Estimates from a network trained on simulations for possibly hypothetical materials

Al2O3 with a TaTi metal gate, with 2 O/nm² at the interface by ML-DFT-r2SCAN (remark: a learned potential made the glass; this method failed a lab check) => effective work function (EWF) 3.8 eV
SiO2 with a Sr3Rh metal gate by ML-DFT-r2SCAN (remark: a learned potential made the glass; this method failed a lab check) => effective work function (EWF) 2.9 eV
AlCu on amorphous ZrO2 with 7 O/nm² between them by ML-DFT-r2SCAN (remark: a learned potential made the glass; this method failed a lab check) => effective work function (EWF) 3.8 eV
Al2O3 with an OsMn metal gate by ML-DFT-r2SCAN (remark: a learned potential made the glass; this method failed a lab check) => effective work function (EWF) 4.5 eV